tetragonal Br1 Ca3 Ga1 Te4 (I4/mcm, #140) | ML-GGA-PBEsol | modulus of rigidity: 19 GPa
tetragonal Fe1 Ge2 Sc1 Ta12 (P4/mmm, #123) | ML-r²SCAN | modulus of rigidity: 73 GPa
orthorhombic Cd2 Hg1 S1 Se2 (Cmc2₁, #36) | ML-r2SCAN+rVV10 | modulus of rigidity: 14 GPa
trigonal Al2 Zr1 (P3, #143) | ML-r²SCAN | modulus of rigidity: 82 GPa
monoclinic Cs1 Rh5 S8 (C2/m, #12) | ML-r²SCAN | modulus of rigidity: 38 GPa
orthorhombic Ga3 La2 Rh1 (Fmmm, #69) | ML-r²SCAN | modulus of rigidity: 24 GPa
tetragonal Sc1 Se5 Y4 (I4/m, #87) | ML-r2SCAN+D4 | modulus of rigidity: 37 GPa
Mg10ZnO10(OH)F (P21212) | ML-r2SCAN+rVV10 | modulus of rigidity: 111 GPa
cubic Ag1 Fe1 Pt1 Rh1 (F-43m, #216) | ML-r²SCAN | modulus of rigidity: 61 GPa
GaBiSe2 (R3m) | ML-r2SCAN+rVV10 | modulus of rigidity: 13 GPa
orthorhombic Ge1 Mn1 Pd1 (Pmma, #51) | ML-r²SCAN | modulus of rigidity: 39 GPa
orthorhombic Nb1 Ti1 (Imma, #74) | ML-r²SCAN | modulus of rigidity: 32 GPa
tetragonal Ba2 F7 K1 Zn2 (I4/mmm, #139) | ML-r²SCAN | modulus of rigidity: 27 GPa
monoclinic F6 Li3 Ni1 (P2₁/c, #14) | ML-r2SCAN+U | modulus of rigidity: 34 GPa
triclinic Ca1 O12 P3 Th1 Y1 (P1, #1) | ML-r²SCAN | modulus of rigidity: 49 GPa
monoclinic Ga1 Mn2 Pd1 (P2/m, #10) | ML-r²SCAN | modulus of rigidity: 48 GPa
trigonal P1 Sb1 Ti1 Zr1 (P-3m1, #164) | ML-GGA-PBEsol | modulus of rigidity: 73 GPa
Fe2Te9Pd16 (C2/m) | ML-r2SCAN+rVV10 | modulus of rigidity: 28 GPa
Cr2InAs6 (P-31m) | ML-r2SCAN+rVV10 | modulus of rigidity: 43 GPa
orthorhombic C1 W1 Y3 (Pnma, #62) | ML-r²SCAN | modulus of rigidity: 45 GPa
monoclinic Al4 La3 Zn2 (C2/m, #12) | ML-r²SCAN | modulus of rigidity: 43 GPa
tetragonal Os3 Rh1 (P4/mmm, #123) | ML-r²SCAN | modulus of rigidity: 248 GPa
monoclinic Mg13 N6 O12 Ti5 (C2/m, #12) | ML-r²SCAN | modulus of rigidity: 146 GPa
Sb6In2O (P6/mmm) | ML-r²SCAN | modulus of rigidity: 15 GPa